Machine-learning estimates, not calculations

CoSi2, vacancy-assisted As on Si sites (with V_Si), fluorite-type by ML-r2SCAN -> migration enthalpy 1.95 eV
ZrO2 (P21/c), N_int in charge state -1, monoclinic by surrogate HSE06 -> migration enthalpy 2.15 eV
Sc2O3 (Ia-3), F interstitial in charge state -1, bixbyite by ML-estimated r2SCAN -> migration energy 1.72 eV
SiC (F-43m), Lu_int in the +1 charge state, 3C by ML-estimated r2SCAN -> long-range migration barrier 1.92 eV